Surrogate-model predictions

monoclinic Ga2O3, F on O's site next to Se on O's site by ML-estimated HSE06 => reaction energy gain for F_O(+1) + Se_O(+4) → F_O–Se_O(+5) -0.98 eV
bulk 2H-WSe2, F replacing a Se atom paired with Zn on the W site by surrogate HSE06 => binding energy (positive if they attract) (F_Se(0) + Zn_W(-3) → F_Se–Zn_W(-3)) 1.86 eV
h-BN, Ga replacing a N atom beside a Be atom occupying a B site by ML-predicted HSE06 => binding energy in the neutral charge state 3.2 eV
zinc-blende ZnS [F-43m], K at an interstitial site and Cu substituting for Zn on neighbouring sites by surrogate HSE06 => reaction energy gain for Cu_Zn(0) + K_i(+1) → Cu_Zn–K_i(+1) 0.36 eV